Estimates for ideal, clean interfaces

hexagonal ZrTe(11-20) on cubic NdTe(100) | ML-predicted r²SCAN+rVV10 | work of separation: 1.03 J m-2
Fm-3m NbN(100) on Pm-3n V3Sn(100) | ML-predicted r²SCAN+rVV10 | work of separation: 3.21 J m-2
Pm-3m Cu3Au(100) on Fd-3m YIr2(100) | ML-predicted r²SCAN+rVV10 | work of separation: 3.89 J m-2
Fd-3m SrPd2(100) on Fd-3m Pd13Te3(100) | ML-predicted r²SCAN+rVV10 | work of separation: 2.88 J m-2
cubic LaMg2(110) on tetragonal CdSnAs2(110) | ML-predicted r²SCAN+rVV10 (remark: this method failed a lab check: work of separation) | work of separation: 2.13 J m-2
hexagonal LaCu2(10-11) on cubic NbN(100) | ML-predicted r²SCAN+rVV10 | work of separation: 1.84 J m-2
Fm-3m Ca(111) on Cmcm BaPd(010) | ML-predicted r²SCAN+rVV10 | work of separation: 0.85 J m-2
cubic YH2(110) on tetragonal Ta3B2(110) | ML-predicted r²SCAN+rVV10 | work of separation: 2.51 J m-2
Tl(0001)/Ni2Si(100) | ML-predicted r²SCAN+rVV10 (remark: this method has passed no lab check, and failed one on pairs that react) | work of separation: 1.73 J m-2
Ce(111)/W2B(101) | ML-predicted r²SCAN+rVV10 (remark: this method has passed no lab check, and failed one on pairs that react) | work of separation: 4 J m-2
cubic TiRe(110) on hexagonal Pt2B(0001) | ML-predicted r²SCAN+rVV10 | work of separation: 5.31 J m-2
Mg(0001)/PbF2(111) | ML-predicted r²SCAN+rVV10 (remark: this method failed a lab check: a work of adhesion's change between two substrates) | work of separation: 0.75 J m-2
hexagonal AlB2(10-11) on SiO2(101) [I-42d] | ML-predicted r²SCAN+rVV10 (remark: this method failed a lab check: work of separation) | work of separation: 2.02 J m-2
hexagonal Mg(10-10) on orthorhombic AlInN2(010) [wurtzite (10-10)] | ML-predicted r²SCAN+rVV10 (remark: this method failed a lab check: work of separation) | work of separation: 2.48 J m-2
tetragonal MoSi2(001) on tetragonal Ca4Sb2O(001) | ML-predicted r²SCAN+rVV10 (remark: this method failed a lab check: work of separation) | work of separation: 1.1 J m-2
P63/mcm Sc5Ge3(0001) on Im-3m Ta(100) | ML-predicted r²SCAN+rVV10 | work of separation: 2.92 J m-2